Task: estimate the ML-r2SCAN with HSE06 band edges result for a La atom occupying an Y lattice site (LaY) in hexagonal Y3CuGeSe7 (P63, No. 173) (in the growth that favours it most) (remark: further charges may be stable).
Answer: E_f(q = -1, EF = E_VBM) 2.5 eV

Q: What does ML-r²SCAN give for MnCr2CuN (P4/mmm)?
A: The Im ε_inter at ħω = 1.5 eV is 19.

Q: What does ML-r²SCAN give for monoclinic Cu8AuAl2 (C2/m, No. 12)?
A: The bulk-to-shear modulus ratio is 3.3.

Q: What does ML-r2SCAN shifted to the HSE06 gap+SOC give for cubic Cs2TeAu6 (Fm-3m, No. 225)?
A: The n at 589 nm is 3.5.